A fitted model's guesses for known or invented materials (not simulated directly)

Task: estimate the ML-DFT-r2SCAN result for Cu2SiMo6Rh2 in Fm-3m.
Answer: lightness in the CIE L*a*b* color space 84.0

Task: estimate the ML-DFT-r2SCAN result for LiTa6Ga2Ru6Rh8 in P4bm.
Answer: lightness in the CIE L*a*b* color space 78.0